{"formula": "CrLi5Cl8", "sg": "#15", "xc": "ML-r2SCAN+U", "remark": "without LO-TO splitting", "highest-frequency Γ mode without LO–TO splitting [cm^-1]": 388}
{"formula": "NbPd2", "sg": "Immm", "xc": "ML-r2SCAN", "remark": "without LO-TO splitting", "highest-frequency Γ mode without LO–TO splitting [cm^-1]": 198}
{"formula": "MnSc2B6 (120) surface", "sg": "#55", "xc": "ML-r2SCAN", "E_surf [J/m^2]": 2.7}
{"formula": "AgMg(110) bonded to CeO2(110)", "xc": "ML-r2SCAN+rVV10 with HSE06 band edges", "φ_Bn [eV]": 0.8}